Predictions of a model fitted to DFT for known or invented materials (not first-principles results):

Compound, Symmetry, Case, Theory, Remark, Result
RuIr4In5, P4/mmm, -, ML-r2SCAN meta-GGA, -, plasma frequency 4.68 eV
SrMoO4(112) (scheelite type)/Ag(001) interface, -, -, ML-r²SCAN+rVV10 with HSE06 band edges, -, φBn 0.98 eV
YAl3(BO3)4, R32, "Mg on Al's site, in the growth that favours it most", ML-r²SCAN with HSE06 band edges, further charges may be stable, energy of defect formation with the Fermi level at the gap centre -0.36 eV
monolayer ZrNCl on Ag(111), -, -, ML-r²SCAN+rVV10 with HSE06 band edges, this method failed a lab check, φBn 0.12 eV